Per our discussion, CrTl6O6 has an ML-estimated formation enthalpy of -1.1 eV/atom.
Rb3RuBr6 | ML-estimated formation energy | -1.61 eV atom⁻¹
In contrast, Ge5In3 has an ML-estimated enthalpy of formation from the elements of 0.08 eV atom⁻¹.
Here we consider Na2MoI6, which has an ML-estimated formation enthalpy of -0.78 eV/at..